Surrogate-model predictions

crystal, theory, remark, work of separation [J/m²]
I4/mmm TiAl3(101) on F-43m AlSb(110), estimated r²SCAN+rVV10, this method failed a lab check: work of separation, 1.89
NdGa2(10-12)/LaOF(100), estimated r²SCAN+rVV10, this method failed a lab check: work of separation, 1.34
YSi(001)/Ni(111), estimated r²SCAN+rVV10, -, 3.18
TaAs(001)/V(110), estimated r²SCAN+rVV10, -, 5.02